Approximate values: calculated results with some random noise added.

Estimated pair binding energy for neutral defects (positive = bound) for the (Li(i) + Sn(Si)) complex in quartz (SiO2) (P3221) (approximate HSE06): 2.2 eV.
Result for TiAl(101)/SnO2(101) (remark: the interface didn't stay intact; this method failed its lab check), approximate r²SCAN+rVV10 level, work of separation: about 4.81 J/m^2.
Applied to a largely disordered AlBa electrode on amorphous HfO2 (remark: a learned potential made the glass), approximate r2SCAN gives the W_sep (unrelaxed) as 2.3 J/m^2.
According to approximate HSE06, the interfacial segregation energy (Si bulk reference) for indium occupying germanium or silicon sites at the interface of silicon grown on (001)-oriented Si0.75Ge0.25 (1.66 × 10¹⁴ atoms per square centimeter) (remark: the alloy is an ordered stand-in) equals about -0.2 eV.
The approximate r2SCAN functional places the ΔG_seg (bulk → GB) for the Cu(Bi) alloy at 600 K at about -1.27 eV.
The (-/2-) CTL below the CBM that approximate HSE06 assigns to the (Lu(Hf) + F(O)) complex in m-HfO2 (remark: at or just beyond a band edge in HSE06) is about -0.37 eV.
System: vanadium at the silicon position complexed with chlorine at the carbon position in 4H-SiC (P63mc); functional: approximate HSE06; pair binding energy for EF at the VBM (positive = bound): about -0.03 eV.
For a hexagonal MoTe2(0001)/tetragonal CdZnTe2(112) [zincblende (110)] heterostructure, we find the approximate r²SCAN+rVV10 with HSE06 band edges conduction band discontinuity ΔEc (positive if higher in MoTe2) to be -0.30 eV.
The approximate HSE06 prediction for the pair binding energy for neutral defects (positive = bound) of the (Sr(Zr) + Sr(Zr)) complex in monoclinic ZrO2 (remark: the host may rearrange around Sr_Zr–Sr_Zr(0); the host may rearrange around Sr_Zr(0)) is 1.69 eV.
Here the conduction band discontinuity ΔEc (positive if higher in Al0.8125Ga0.1875As) for the InGaAs (6.25% In)/AlGaAs (81.25% Al) interface, pseudomorphic on GaAs(001) is given by approximate HSE06 + SOC as about 0.22 eV.
